Estimates, from a fitted model

For each compound: ML-estimated band gap [eV]; ML-estimated energy of formation [eV atom⁻¹]; ML-estimated thermal conductivity k [W/(m K)]
Sr3N0.92O0.06Sb0.85Bi0.15: 1.06 -1.14 1.5
Zr$_{0.03}$Mo$_{0.97}$O$_{2}$: 1.18 -2.08 12
Cu$_{2}$ZnSn$_{0.12}$Te$_{0.88}$S$_{4}$: 1.51 -0.43 1.9
Mn$_{0.03}$Zn$_{0.97}$TiO$_{3}$: 3.39 -2.71 4.0
MgCdSe$_{1.8}$O$_{0.2}$: 2.56 -1.14 2.2
ScCu$_{0.75}$Zn$_{0.25}$Ca$_{0.05}$O$_{2}$: 3.43 -2.71 3.8
NaTaWO6: 3.62 -2.57 2.7
Ge$_{0.3}$Sn$_{0.7}$Bi$_{6}$S$_{10}$: 1.14 -0.37 0.64
CuRu$_{1.96}$Ta$_{0.04}$O$_{6}$: 0.14 -0.99 9
Ga$_{8}$Co$_{3}$F$_{30}$: 4.96 -2.75 3.2
barium erbium niobate: 3.79 -3.44 3.0
BaIn2SiS6: 3.10 -1.19 0.77
Ba$_{1.764}$H$_{2.529}$I$_{0.7}$Br$_{0.3}$: 3.07 -1.14 1.6
K$_{4}$CdBr$_{6}$: 4.83 -1.80 0.64
Ba$_{3}$Ga$_{0.85}$Al$_{0.15}$Ir$_{2}$Se$_{8.5}$: 0.76 -1.20 0.64
Sr$_{0.85}$Ba$_{0.15}$Co$_{3}$P$_{4}$O$_{14}$: 4.05 -2.39 2.8
RbLiZnS$_{2}$: 3.76 -1.35 1.8
Ga1.6Cu0.43S2.57: 2.51 -0.87 3.3
Cs$_{6}$Ge$_{2}$Te$_{7}$: 1.70 -0.93 0.59
Na3In3Se4S4: 2.13 -0.83 0.9
Mn$_{3}$TlGaTe$_{5}$: 1.08 -0.47 0.9
CsAg$_{0.9}$Br$_{0.3}$Cl$_{2.7}$: 1.71 -1.29 0.41
NaMoNb$_{2}$O$_{7}$: 1.49 -2.58 2.4
GaGeSe: 1.44 -0.57 11
Ga2SBr2O11: 4.87 -0.92 1.7
La(GaSe$_{2}$)$_{3}$: 2.21 -1.15 0.69
CuRhGe0.75Te0.25S4: 1.02 -0.49 2.0
BaLi2SiSe4: 3.21 -1.43 1.4
Sr$_{2}$NdAlTe$_{5}$: 1.51 -1.49 0.64
NbO$_{0.89}$W$_{0.05}$S$_{0.95}$: 0.48 -1.93 3.6
NiHg$_{4}$Te$_{5}$: 0.33 -0.18 0.55
K3Li3Cd9Se2S10: 2.58 -1.01 1.5